Task: estimate the ML-r2SCAN meta-GGA result for tetragonal Ni₅MgB (space group P4/mmm).
Answer: small-sphere absorption in water over the 700–1350 nm range 4.2 μm²/μm³

Q: What does ML-r2SCAN meta-GGA give for hexagonal La₆In₆GaNi₂ (space group P6/mmm)?
A: The small-sphere absorption in water over the 700–1350 nm range is 4.5 μm²/μm³.

Task: estimate the ML-r2SCAN meta-GGA result for tetragonal PtTaY (space group P4/nmm).
Answer: small-sphere absorption in water over the 700–1350 nm range 5.6 μm²/μm³

Q: What does ML-r2SCAN meta-GGA give for CaPd4GaAl2 (space group R-3m)?
A: The small-sphere absorption in water over the 700–1350 nm range is 3.9 μm²/μm³.

Task: estimate the ML-r2SCAN meta-GGA result for Y2Si3Ga5 (space group Ibam).
Answer: small-sphere absorption in water over the 700–1350 nm range 3.2 μm²/μm³

Q: What does ML-r2SCAN meta-GGA give for orthorhombic Au₆In₂Sb (space group Pbam)?
A: The small-sphere absorption in water over the 700–1350 nm range is 2.5 μm²/μm³.

Task: estimate the ML-r2SCAN meta-GGA result for hexagonal La₃RhAl₃Si₂ (space group P6̄2m).
Answer: small-sphere absorption in water over the 700–1350 nm range 3.3 μm²/μm³

Q: What does ML-r2SCAN meta-GGA give for orthorhombic Hf₁₂Zr₄Zn₄Co₃Pt₉ (space group Pmm2)?
A: The small-sphere absorption in water over the 700–1350 nm range is 5.0 μm²/μm³.

Q: What does ML-r2SCAN meta-GGA give for monoclinic Nd₂RhCu (space group P2₁/m)?
A: The small-sphere absorption in water over the 700–1350 nm range is 5.8 μm²/μm³.

Q: What does ML-r2SCAN meta-GGA give for orthorhombic La₂₄VCu₂₀Pt₃ (space group Cmmm)?
A: The small-sphere absorption in water over the 700–1350 nm range is 5.7 μm²/μm³.

Task: estimate the ML-r2SCAN meta-GGA result for SmCuCs (space group P-62m).
Answer: small-sphere absorption in water over the 700–1350 nm range 9 μm²/μm³

Task: estimate the ML-r2SCAN meta-GGA result for tetragonal Ca₂Zn (space group I4/mmm).
Answer: small-sphere absorption in water over the 700–1350 nm range 4.9 μm²/μm³

Q: What does ML-r2SCAN meta-GGA give for hexagonal LaY₅Al₃ (space group P6₃/mcm)?
A: The small-sphere absorption in water over the 700–1350 nm range is 5.6 μm²/μm³.

Q: What does ML-r2SCAN meta-GGA give for tetragonal Hf₂Zr₄Sc₃Mn₃ (space group P4/mmm)?
A: The small-sphere absorption in water over the 700–1350 nm range is 5.2 μm²/μm³.

Q: What does ML-r2SCAN meta-GGA give for orthorhombic MgCu₆In (space group Immm)?
A: The small-sphere absorption in water over the 700–1350 nm range is 1.3 μm²/μm³.

Task: estimate the ML-r2SCAN meta-GGA result for tetragonal La₂Au₃ZrGe₄ (space group P4̄m2).
Answer: small-sphere absorption in water over the 700–1350 nm range 4.9 μm²/μm³

Task: estimate the ML-r2SCAN meta-GGA result for orthorhombic La₃Co₃As₂P₆Rh₃Au₁₄ (space group Cmm2).
Answer: small-sphere absorption in water over the 700–1350 nm range 4.9 μm²/μm³

Task: estimate the ML-r2SCAN meta-GGA result for orthorhombic Hf₅Rh₆Sb (space group Immm).
Answer: small-sphere absorption in water over the 700–1350 nm range 5.3 μm²/μm³

Q: What does ML-r2SCAN meta-GGA give for tetragonal Ba₄TiRh₅ (space group P4/mmm)?
A: The small-sphere absorption in water over the 700–1350 nm range is 6.5 μm²/μm³.

Task: estimate the ML-r2SCAN meta-GGA result for rhombohedral Ba₂YAg₉ (space group R3̄m).
Answer: small-sphere absorption in water over the 700–1350 nm range 4.5 μm²/μm³

Task: estimate the ML-r2SCAN meta-GGA result for tetragonal In₄ScRh (space group P4/mmm).
Answer: small-sphere absorption in water over the 700–1350 nm range 4.9 μm²/μm³

Q: What does ML-r2SCAN meta-GGA give for rhombohedral Mn₃Sb₂ (space group R3̄m)?
A: The small-sphere absorption in water over the 700–1350 nm range is 5.1 μm²/μm³.

Task: estimate the ML-r2SCAN meta-GGA result for Sc2Cu2Mg (space group I4/mmm).
Answer: small-sphere absorption in water over the 700–1350 nm range 6.3 μm²/μm³

Q: What does ML-r2SCAN meta-GGA give for tetragonal NbRu₂Ge₂ (space group I4/mmm)?
A: The small-sphere absorption in water over the 700–1350 nm range is 5.3 μm²/μm³.